Approximate values from a learned model for real and hypothetical materials (not first-principles results):

Na5Zr2Ru2O9 (Pmm2), (100) surface | ML-r²SCAN | DFT-r2SCAN NH2 adsorption energy: -0.4 eV
Sb (Fm-3m), (111) slab | ML-RPBE | E_ads(H) from RPBE: 0.5 eV
Heusler Co2HfGa, (110) slab | ML-RPBE | E_ads(O) from RPBE: -1.6 eV
Hf7SiC4N4 (Fm-3m), (100) slab | ML-RPBE | E_ads(H) from RPBE: -0.4 eV
ordered Ta0.25Nb0.75Mn (P4/mmm), (001) slab | ML-r²SCAN | H adsorption energy (r2SCAN): -1.0 eV
Na3ZrNiPS7 (C2/c), (20-1) slab | ML-RPBE | E_ads(H) from RPBE: 0.4 eV
TiSnSi (P4/nmm), (001) slab | ML-RPBE | E_ads(H) from RPBE: 0.1 eV
Mn21Ag2B9S20 (P3m1), (20-21) slab | ML-RPBE | E_ads(H) from RPBE: -0.3 eV